Estimated by a model fitted to DFT

When a film of NbIr(100) on Nb2Se(001) is calculated with ML-estimated r2SCAN+rVV10, the work of separation W_sep is 2.57 J/m^2.
We ran ML-estimated r2SCAN+rVV10 on the Ir(001)/LaGaO3(120) interface (remark: this method failed a lab check: a work of adhesion's change between two substrates) and found that its work of separation W_sep is 1.76 J/m^2.
When Pnma PtGe(101) on I-42d CdSiAs2(110) is calculated with ML-estimated r2SCAN+rVV10 (remark: this method failed a lab check: work of separation), the work of separation W_sep is 1.54 J/m^2.
We ran ML-estimated r2SCAN+rVV10 on a film of HfTe2(0001) on BeTe(111)A (remark: this method failed a lab check: work of separation) and found that its work of separation W_sep is 0.45 J/m^2.
When a film of LaMg3(110) on InP(110) is calculated with ML-estimated r2SCAN+rVV10 (remark: this method failed a lab check: work of separation), the work of separation W_sep is 1.67 J/m^2.
When a film of NdSe(100) on MgRh2O4(100) is calculated with ML-estimated r2SCAN+rVV10 (remark: this method failed a lab check: work of separation), the work of separation W_sep is 3.97 J/m^2.
We ran ML-estimated r2SCAN+rVV10 on a film of HfPdSn(110) on MgH2(110) and found that its work of separation W_sep is 1.63 J/m^2.
We ran ML-estimated r2SCAN+rVV10 on a film of BaO(100) on trigonal Si3N4(10-10) and found that its work of separation W_sep is 2.55 J/m^2.
We ran ML-estimated r2SCAN+rVV10 on a film of NbRu(111) on PtCoO2(01-12) and found that its work of separation W_sep is 3.26 J/m^2.
When a film of LaS(100) on Cr3C2(100) is calculated with ML-estimated r2SCAN+rVV10, the work of separation W_sep is 2.25 J/m^2.
When a film of Cr3C2(001) on Cu3NbSe4(100) is calculated with ML-estimated r2SCAN+rVV10 (remark: this method failed a lab check: work of separation), the work of separation W_sep is 1.81 J/m^2.
We ran ML-estimated r2SCAN+rVV10 on a film of Pt2Si(101) on PtGe(011) and found that its work of separation W_sep is 2.06 J/m^2.